According to ML-HSE06 on a learned potential's paths, interstitial Cu diffusion in Cu4CaZnSn2S8 (No. 111) (ion charge: 1, path: the easiest) has a diffusion barrier of 0.16 eV.

According to ML-r²SCAN+rVV10, amorphous La54Ti32Sc14 oxide (remark: a learned potential made the glass) has an elastic modulus of 95 GPa.

According to ML-r²SCAN, SrGeSeO6 (No. 149) has a hole effective mass m_p* of 8.3 m0.

At the ML-r²SCAN+rVV10 level, amorphous Zr77Si17Al6 oxynitride with 50% N (remark: a learned potential made the glass) shows an elastic modulus of 149 GPa.

At the ML-r²SCAN level, La4Ni3Ir (No. 166) shows a ρ(300 K) of 33.2 micro-ohm cm.

According to ML-r²SCAN, the Au3Mo/amorphous hafnium oxide interface, with 2 interfacial O atoms per nm² (remark: a learned potential made the glass) has an unrelaxed work of separation of 1.95 J m-2.

According to ML-r²SCAN+U and HSE06, Ca2FeTaO6 (No. 11) has a low-frequency dielectric constant of 40.5.

At the ML-r²SCAN+rVV10 level, Ba5Ce3Sb4Se9S8 (P-1) shows a hole effective mass m_p* of 4.0 m0.